Learned estimates of DFT results for possibly hypothetical materials (not simulated directly)

ML-r²SCAN shifted to the HSE06 gap run on Be4SnH16PbO16 [Ia-3, #206] finished: coefficient of direct absorption for 589 nm light = 0.0 per μm